Neural-network predictions:

amorphous SiO2/HfO2 with an oxide layer of 50% Lu and 50% Ta
functional: ML-DFT (r2SCAN)
remark: a learned potential made the glass; this method failed a lab check; the HfO2 is largely crystalline
ΔV_T: -0.075 V

a-SiO2/(Mo,Ca)O_x/a-HfO2 (Mo:Ca = 75:25 in the interlayer)
functional: ML-DFT (r2SCAN)
remark: a learned potential made the glass; this method failed a lab check; the HfO2 is largely crystalline
ΔV_T: -0.419 V

amorphous SiO2/HfO2 with an oxide layer of 75% Ti and 25% Ca
functional: ML-DFT (r2SCAN)
remark: a learned potential made the glass; this method failed a lab check; the HfO2 is largely crystalline
ΔV_T: -0.266 V

a-SiO2/(Sn,Ta)O_x/a-HfO2 (Sn:Ta = 75:25 in the interlayer)
functional: ML-DFT (r2SCAN)
remark: a learned potential made the glass; this method failed a lab check; the HfO2 is largely crystalline
ΔV_T: -0.092 V

a-SiO2/(B,Nb)O_x/a-HfO2 (B:Nb = 50:50 in the interlayer)
functional: ML-DFT (r2SCAN)
remark: a learned potential made the glass; this method failed a lab check; the HfO2 is largely crystalline
ΔV_T: -0.192 V

a-SiO2/(Na,Nd)O_x/a-HfO2 (Na:Nd = 75:25 in the interlayer)
functional: ML-DFT (r2SCAN)
remark: a learned potential made the glass; this method failed a lab check; the HfO2 is largely crystalline
ΔV_T: -1.378 V

a-SiO2/(Y,Gd)O_x/a-HfO2 (Y:Gd = 75:25 in the interlayer)
functional: ML-DFT (r2SCAN)
remark: a learned potential made the glass; this method failed a lab check; the HfO2 is largely crystalline
ΔV_T: -0.410 V

a-SiO2/(V,Ba)O_x/a-HfO2 (V:Ba = 75:25 in the interlayer)
functional: ML-DFT (r2SCAN)
remark: a learned potential made the glass; this method failed a lab check; the HfO2 is largely crystalline
ΔV_T: -0.594 V